# Surrogate-model predictions for possibly hypothetical materials

| formula | space group | method | result |
|---|---|---|---|
| Te3S2 | P-42_1m | ML-r2SCAN | C33 32 GPa |
| RbMnNi2Sn3 | Cmmm | ML-r2SCAN | C12 24 GPa |
| C7H7BF3KO | Pca2_1 | ML-r²SCAN+rVV10 | electron effective mass along the c axis 3.7 m₀ |
| YMnIr2 | P4/mmm | ML-r2SCAN | C66 77.9 GPa |